Machine-learning estimates, not calculations

We ran surrogate r2SCAN+rVV10 on hexagonal Zr₃Al₃C₅(0001) grown on cubic FeRh(111) and found that its work of separation is 3.3 J/m². We ran surrogate r2SCAN+rVV10 on cubic SrHg(110) grown on tetragonal NbTe₄(100) and found that its work of separation is 1.3 J/m². When orthorhombic BiCuS₂(001) grown on tetragonal OsAl₂(001) is calculated with surrogate r2SCAN+rVV10, the work of separation is 1.8 J/m². When Y-terminated YB₂(0001) (aluminium diboride type) covered by Na(110) is calculated with surrogate r2SCAN+rVV10 (remark: this method has passed no lab check, and failed one on pairs that react), the work of separation is 0.9 J/m². We ran surrogate r2SCAN+rVV10 on tetragonal TiAl(101) grown on trigonal HfTe₂(0001) and found that its work of separation is 0.9 J/m². When orthorhombic Cu₃Sn(100) grown on hexagonal ZnO(101̄0) is calculated with surrogate r2SCAN+rVV10 (remark: this method failed a lab check: work of separation), the work of separation is 1.3 J/m². When orthorhombic TiSi(001) grown on orthorhombic YGe(010) is calculated with surrogate r2SCAN+rVV10, the work of separation is 2.1 J/m². When hexagonal WB₂(101̄2) grown on cubic ScAl₃(111) is calculated with surrogate r2SCAN+rVV10, the work of separation is 3.2 J/m². We ran surrogate r2SCAN+rVV10 on tetragonal Zr₉S₂(101) grown on rhombohedral HgIn(011̄2) and found that its work of separation is 2.6 J/m². We ran surrogate r2SCAN+rVV10 on hexagonal MoP(0001) grown on cubic ZrW₂(111) and found that its work of separation is 6.7 J/m². We ran surrogate r2SCAN+rVV10 on cubic ScRh₃(111) grown on cubic HoTl(110) and found that its work of separation is 3.3 J/m². We ran surrogate r2SCAN+rVV10 on orthorhombic CoB(110) grown on monoclinic Ni₃Sn₄(001) and found that its work of separation is 3.3 J/m². When monoclinic Ga₂Se₃(010) grown on tetragonal HgCdTe₂(001) [zincblende (100)] is calculated with surrogate r2SCAN+rVV10, the work of separation is 0.3 J/m². When orthorhombic Ti₂Se(100) grown on trigonal SiO₂(101̄0) is calculated with surrogate r2SCAN+rVV10 (remark: this method failed a lab check: work of separation), the work of separation is 2.7 J/m². We ran surrogate r2SCAN+rVV10 on Pn-3m SiC2N4(111) on P6322 BaAl2O4(0001) and found that its work of separation is 1.5 J/m². When cubic VIr₃(110) grown on cubic NiMnSb(100) is calculated with surrogate r2SCAN+rVV10, the work of separation is 4.5 J/m². We ran surrogate r2SCAN+rVV10 on hexagonal MoC(101̄0) grown on cubic PtP₂(100) (remark: this method failed a lab check: work of separation) and found that its work of separation is 3.4 J/m². When F-43m ErAuSn(110) on P63mc BeO(11-20) is calculated with surrogate r2SCAN+rVV10, the work of separation is 0.9 J/m². When cubic NiAl(110) grown on monoclinic Ni₃Sn₄(201̄) is calculated with surrogate r2SCAN+rVV10, the work of separation is 2.4 J/m². When TaN(101̄0) [P6̄m2] grown on orthorhombic PdP₂O₆(010) is calculated with surrogate r2SCAN+rVV10 (remark: this method failed a lab check: work of separation), the work of separation is 1.1 J/m². We ran surrogate r2SCAN+rVV10 on tetragonal MnIr(112) grown on cubic InTe(111) and found that its work of separation is 2.2 J/m². When cubic Si(111) grown on tetragonal CuPN₂(100) is calculated with surrogate r2SCAN+rVV10, the work of separation is 2.3 J/m². When tetragonal Nb₄O₅(100) grown on trigonal PtSe₂(0001) is calculated with surrogate r2SCAN+rVV10, the work of separation is 1.6 J/m². When cubic SrO(100) grown on monoclinic SrSiO₃(111̄) is calculated with surrogate r2SCAN+rVV10, the work of separation is 0.5 J/m².